Properties predicted by machine learning for known or invented materials (not calculations):

ML-r2SCAN+U run on Fe3Co2Cu2Hg2O12 (Imma, no. 74) finished: conduction-band effective mass = 1.9 m_0
ML-r²SCAN run on LaGdAu2S6 (P-31m, no. 162) finished: conduction-band effective mass = 0.9 m_0
ML-r²SCAN run on Ca2EuP2O8 (R-3m, no. 166) finished: conduction-band effective mass = 0.7 m_0
ML-r2SCAN+rVV10 run on Nb2SiO7 (P42/mcm) finished: conduction-band effective mass = 0.9 m_0
ML-r²SCAN run on C11H16ClNO3 (P-1, no. 2) finished: conduction-band effective mass = 8 m_0
ML-r2SCAN+rVV10 run on Ba2SnTe4 (P21/m, no. 11) finished: conduction-band effective mass = 0.4 m_0
ML-r²SCAN run on Zr4ON3Cl5 (P-1, no. 2) finished: conduction-band effective mass = 1.9 m_0
ML-r²SCAN run on Na3ScV2O8 (P3, no. 143) finished: conduction-band effective mass = 5 m_0
ML-r2SCAN+rVV10 run on MgH4S2I2 (Cmm2, no. 35) finished: conduction-band effective mass = 0.5 m_0
ML-r²SCAN run on Ba6HoSc(GeO3)6 (R-3, no. 148) finished: conduction-band effective mass = 1.2 m_0
ML-r2SCAN+rVV10 run on CaIn2Se6 (Cmce) finished: conduction-band effective mass = 0.4 m_0
ML-r²SCAN run on AcInO3 (P63cm) finished: conduction-band effective mass = 0.4 m_0